| compound | functional | remark | eWF [eV] |
|---|---|---|---|
| a-HfO$_2$ covered by ReZr | ML-r2SCAN | a learned potential made the glass; this method failed a lab check | 3.54 |
| a-HfO$_2$ covered by Nb$_3$Ag | ML-r2SCAN | a learned potential made the glass; this method failed a lab check | 3.76 |
| a-ZrO$_2$ covered by crystalline HfN, with 4.5 O/nm² at the interface | ML-r2SCAN | a learned potential made the glass; this method failed a lab check | 3.67 |
| a-ZrO$_2$ covered by Al$_3$Lu, with 4.5 O/nm² at the interface | ML-r2SCAN | a learned potential made the glass; this method failed a lab check | 3.58 |
| crystalline Hf3CrN4 on amorphous HfO2 | ML-r2SCAN | a learned potential made the glass; this method failed a lab check | 3.76 |
| a-HfO$_2$ covered by crystalline WZrN$_2$ | ML-r2SCAN | a learned potential made the glass; this method failed a lab check | 4.37 |
| W3Ir on amorphous HfO2 with 7 O/nm² between them | ML-r2SCAN | a learned potential made the glass; this method failed a lab check | 4.70 |
| a-HfO$_2$ covered by crystalline VScN$_2$, with 7 O/nm² at the interface | ML-r2SCAN | a learned potential made the glass; this method failed a lab check | 4.16 |
| a-HfSiO$_4$ covered by crystalline Ta$_3$Ir, with 2 O/nm² at the interface | ML-r2SCAN | a learned potential made the glass; this method failed a lab check | 4.31 |
| a-HfSiO$_4$ covered by Nb$_3$Ti | ML-r2SCAN | a learned potential made the glass; this method failed a lab check | 4.05 |
| a-ZrO$_2$ covered by crystalline MoV, with 2 O/nm² at the interface | ML-r2SCAN | a learned potential made the glass; this method failed a lab check | 3.84 |
| a-HfO$_2$ covered by Sc$_3$Hf | ML-r2SCAN | a learned potential made the glass; this method failed a lab check | 3.37 |